Estimates, from a fitted model

For each compound: ML-estimated highest phonon frequency [cm⁻¹]; ML-estimated Debye temperature [K]; ML-estimated bulk modulus B [gigapascals]; ML-estimated shear modulus [gigapascals]
V0.97Ru0.03PbO3 = 870, 299, 62, 38
Sb2WO5 = 880, 292, 50, 36
CdB2O4 = 1300, 555, 159, 64
SrNi3Ge4O12 = 850, 533, 156, 72
NbRb3N8 = 1700, 230, 24.4, 13
ZrSrV2S8 = 480, 251, 32.5, 16
GeMnAg2S4 = 390, 229, 59, 17
MnAs2S2Ag4F12 = 680, 193, 34.1, 11
Ba9As4WO18 = 850, 265, 59, 27
La2Pb0.02Mg0.98SnO6 = 680, 455, 146, 76
Al5Nd3O12 = 860, 631, 177, 100
Na1.96K0.04PtC2 = 1800, 273, 47.0, 23
Cu1.996Li0.004O2 = 580, 332, 117, 34
Rh2ZnHfF12 = 650, 301, 36.5, 27
V2TeO6 = 890, 405, 77, 45
BiP = 280, 184, 43.8, 23
Co2O3 = 670, 619, 236, 110
AgRbS5 = 470, 183, 16.6, 9
Ni3MnY2Te4O16 = 780, 378, 90, 48
Ca0.8Eu0.2B6 = 1300, 781, 155, 100
CO3Pd = 1400, 362, 65, 32
AgK3Se2O8 = 900, 245, 32.2, 13
Mg0.67Fe0.33O = 510, 701, 158, 90
HgCrO4 = 930, 225, 54, 17
Cs2SiH6 = 2000, 180, 11.8, 7.0
BaK2GeO4 = 750, 303, 55, 24
Pnma SeF6 = 840, 154, 7.1, 4.3
I4/mcm Hf1.2V0.8Pt = 260, 262, 188, 70
TmNbO4 = 820, 428, 177, 68
P-3m1 NiAl2S4 = 530, 336, 47.1, 28
FeBa2TeO6 = 730, 427, 146, 75
LuLiTe2 = 220, 194, 35.4, 22